Calculated results with some random noise added

Task: estimate the approximate HSE06 result for Ca substituting for Al as a nearest neighbour of a single Y atom replacing Al in alpha-Al2O3 (R-3c).
Answer: transition level above valence band (+2/+1) 0.19 eV

Q: What does approximate HSE06 give for one Se atom in place of a host Si atom and an interstitial O atom side by side in silicon?
A: The thermodynamic charge transition level (+2/+1) from the valence band is 1.12 eV.